Machine-learning estimates for materials that may not exist

Within an ML model of a learned potential, Se-Si-Ga glass (13 at.% Si and 11 at.% Ga, balance Se) is found to have a ρ of 3.82 g cm⁻³.

Within an ML model of a learned potential, SiYON glass (32 at.% Si, 2.8 at.% Y, 59.4 at.% O and 5.9 at.% N) is found to have a ρ of 2.50 g cm⁻³.

Within an ML model of a learned potential, amorphous La54Si46 oxynitride with 20% N is found to have a ρ of 4.93 g cm⁻³.

amorphous Al64Si36 oxynitride with 11% N was studied in an ML model of a learned potential, where its ρ equals 2.73 g cm⁻³.